Learned estimates of DFT results for possibly hypothetical materials (not simulated directly)

* glassy Sn₀.₃₉Zn₀.₃₆Hf₀.₁₅Si₀.₁O₁.₆₄: ML-r²SCAN (remark: a learned potential made the glass) static dielectric constant ε_0 14.1